Properties predicted by machine learning for possibly hypothetical materials (not first-principles results)

Q: What does ML-r²SCAN give for K3NaAl4O8 in P2_1/c, No. 14?
A: The estimated band gap is 4.53 eV.

Q: What does ML-r2SCAN+rVV10 give for monolayer SnSe on NbN(100)?
A: The unrelaxed work of separation is 1.52 J/m².

Task: estimate the ML-r²SCAN result for a CuNb2BSe2(10-13) slab in P3m1, No. 156.
Answer: surface energy 1.04 J/m²

Task: estimate the ML-r²SCAN result for Bi2CoO6 in P4_2/mnm, No. 136.
Answer: mean linear thermal expansion at 300 K 6.7 ppm/K

Task: estimate the ML-HSE06 with spin–orbit coupling result for In0.25Al0.375Ga0.375As/In0.0625Al0.9375As on InP(001) (remark: this method failed a lab check).
Answer: hole barrier from the first layer into the second 0.25 eV

Q: What does ML-r2SCAN+U give for Mn/Th site exchange in MnTh2O5 in Pbcn, No. 60 (charge: 0)?
A: The energy to exchange two nearby atoms is 2.41 eV.

Task: estimate the ML-r²SCAN result for BaAl4O7 in Pnma, No. 62.
Answer: electronic permittivity 2.79

Task: estimate the ML-r2SCAN+rVV10 result for AgNi(CN)4 in Cmcm.
Answer: hole mass 4.3 m_e